Estimated by a model fitted to DFT

## Ge(111)/Sb<sub>2</sub>Te<sub>2</sub>Se(0001) stack
estimated r2SCAN+rVV10 results
work of separation: 0.72 J/m²

## BaF<sub>2</sub>(110) covered by CuZn(110)
estimated r2SCAN+rVV10 results
remark: this method failed a lab check: a work of adhesion's change between two substrates
work of separation: 0.38 J/m²

## P63/mmc Tm(0001) on Pm-3m ZrRu(100)
estimated r2SCAN+rVV10 results
work of separation: 4.42 J/m²

## Fm-3m La(100) on Pnma Ba3GeO(010)
estimated r2SCAN+rVV10 results
remark: this method failed a lab check: work of separation
work of separation: 1.11 J/m²